{"formula": "K₂Pd₃S₄", "sg": "Fmmm, #69", "xc": "ML-r2SCAN meta-GGA", "estimated band gap [eV]": 1.32}
{"formula": "Ca₂H₂CBrCl", "sg": "P2/c, #13", "xc": "ML-r2SCAN meta-GGA", "mean electron mass [electron masses]": 0.90}